| crystal | space group | theory | TD derived from the average phonon frequency [K] |
|---|---|---|---|
| OTe | R-3m | ML-r2SCAN+rVV10 | 449 |
| Mg₃In₂Ir₂S₉ | No. 2 | ML-r2SCAN+rVV10 | 445 |